Estimates for ideal, clean interfaces

With ML-r2SCAN+rVV10, we obtain for the RuB2 (100) (Pmmn)/CuBSe2 (103) (I-42d) interface (remark: this method failed a lab check: work of separation) a work of interfacial separation of 1.53 J m⁻². Calculations on the Cr3C2 (001) (Pnma)/NbAs (001) (I41md) interface with ML-r2SCAN+rVV10 yield a work of interfacial separation of 4.61 J m⁻². Calculations on Pnma BaH2(001) on Fm-3m GeTe(100) with ML-r2SCAN+rVV10 yield a work of interfacial separation of 0.63 J m⁻². Calculations on Mg (0001) deposited on ZnTiO3 (0001) (ilmenite type) with ML-r2SCAN+rVV10 (remark: this method failed a lab check: a work of adhesion's change between two substrates) yield a work of separation (WoS) of 1.37 J m⁻².